1. orthorhombic Sn2Ca5 [Cccm]: ML-DFT (r2SCAN) atomization energy per atom with SOC 2.99 eV per atom
2. Pb (001)/TiO2 (110) (brookite structure): ML-r2SCAN+rVV10 equilibrium interfacial distance d0 2.35 Å